Crystal	Space group	System	Theory	Remark	Electron affinity χ [eV]
MnAl(PO$_4$)$_2$	Pmn2$_1$, no. 31	(110) facet, from the bulk band edges	ML-HSE06	-	6.4
SrCa$_7$O$_{16}$	Pm, no. 6	(11$\bar{1}$) facet, from the bulk band edges	ML-r2SCAN	-	1.0
BaAgScS$_3$	Pnma, no. 62	(121) facet, from the bulk band edges	ML-HSE06	-	3.3
TmSbO$_4$	I4$_1$/amd, no. 141	(101) facet, from the bulk band edges	ML-HSE06	4f levels left out	2.8